Estimated by a model fitted to DFT

## zinc-blende ZnSe, In_Zn-V_Zn pair in the -1 charge state
estimated r2SCAN results
long-range migration barrier: 1.49 eV